Estimates only: a machine-learned model predicted what each named method would give, and no value below is a calculation or measurement. Some random noise has been added.

Estimated r²SCAN predicts the interface segregation energy for one silver atom in an interstitial position at the junction of amorphous Al₀.₆Nd₀.₄O₁.₅ and Si (100) (remark: an idealized interface; a learned potential made the glass) to be -0.9 eV.
At the estimated r²SCAN level, the interfacial segregation energy for an interstitial carbon atom where Ir (fcc) meets Si (100) (remark: an idealized interface) is -2.7 eV.
The estimated r²SCAN value of the segregation energy per atom (most stable interface position minus a position inside the semiconductor) for the manganese interstitial sitting between the TaC film and the Ge (110) surface (remark: an idealized interface) is -3.5 eV.
With the estimated r²SCAN functional, the segregation energy (best interface site versus semiconductor bulk, negative values favour pile-up) for an extra lithium atom between lattice sites at the interface between amorphous Al₀.₆Ti₀.₄O₁.₇ and Si (100) (remark: an idealized interface; a learned potential made the glass) works out to -2.5 eV.
The estimated r²SCAN value of the bulk-to-interface segregation energy for one silver atom in an interstitial position located at the Ge (100)/Mo₃Ge boundary (remark: an idealized interface) is about -1.79 eV.
The estimated r²SCAN number for the dopant segregation energy of bismuth substituting for Ge where Y₃Si₅ meets Ge (100) (remark: an idealized interface) is about -1.3 eV.
Method: estimated r²SCAN; property: energy of segregation (dopant at the optimal interface site minus dopant in the semiconductor); structure: one oxygen atom in an interstitial position located at the SiGe (110)/Ru₂Si (Co2Si type) boundary (remark: an idealized interface); value: -0.7 eV.
For the fluorine interstitial at an interface site in the Zn/Si (100) stack (remark: an idealized interface), we find the estimated r²SCAN best-site segregation energy (interface minus semiconductor interior) to be -1.29 eV.
For Mo₃Si (A15) on Ge (111) with nitrogen occupying one Ge site at the interface (remark: an idealized interface), estimated r²SCAN gives the segregation energy (best interface site versus semiconductor bulk, negative values favour pile-up) as about -2.77 eV.
For an interstitial titanium atom at the Si (110) face beneath a layer of PtSn (remark: an idealized interface), we find the estimated r²SCAN solute segregation energy (energy with the dopant at its preferred interface site less that with it in the semiconductor) to be about -2.0 eV.
With estimated r²SCAN, the segregation energy for carbon on a host lattice site at the La₄Rh₃/Si (111) interface (remark: an idealized interface) is -0.73 eV.
The minimum segregation energy (interface minus semiconductor interior, at the most favourable site) for a single palladium interstitial at the interface of amorphous SiₓGe₁₋ₓO₂ (x = 0.9) on Si (100) (remark: an idealized interface; a learned potential made the glass), according to estimated r²SCAN, is about -0.7 eV.
